Within ML-r2SCAN, the (102) Hf$_2$WGa surface (space group P4/mmm) is found to have a surface energy of 2.26 J/m2.
the (20$\bar{1}$) holmium oxide telluride surface (space group C2/c) was studied in ML-r2SCAN, where its surface energy equals 0.76 J/m2.
Within ML-r2SCAN+rVV10, the (310) SnCd$_3$Te$_4$ surface (space group P$\bar{4}$3m) is found to have a surface energy of 0.35 J/m2.
The (101) surface of HfTiPd6 (space group P4/mmm) was studied in ML-r2SCAN, where its surface energy equals 2.04 J/m2.